Estimates from a network trained on simulations for known or invented materials (not simulated directly).

- MgFr2H4(0 0 1) (space group I4/mmm, No. 139): ML-r2SCAN IP 3.34 eV
- amorphous Si71Zr17Mo12 oxide: ML-r2SCAN+rVV10 (remark: a learned potential made the glass) density ρ 2.98 g/cm³
- non-crystalline Ge0.39Se0.33Te0.28: an ML model of a learned potential density ρ 4.79 g/cm³
- Hf2MgO5 (space group Cmcm, No. 63), native Hf interstitial (Hf_i): ML-r2SCAN with HSE06 band edges (remark: further charges may be stable) (1+/0) charge transition level above the VBM 5.47 eV